A fitted model's guesses for real and hypothetical materials (not simulated directly).

Calculations on ErAsSe in Pnma with ML-r2SCAN yield a hydrostatic bulk modulus of 81 GPa.
Calculations on Ca₃P₆O₆N₈ in P3̄, no. 147 with ML-r2SCAN shifted to the HSE06 gap yield an estimated onset above band gap of 0.585 eV.
With ML-r2SCAN, we obtain for Ba₂PdAl₂ in R3̄m, no. 166 a Debye temperature of 159 K.
With ML-r2SCAN, we obtain for CsKCeI₆ in P3̄1c, no. 163 a r2SCAN gap without the coupling of 1.06 eV.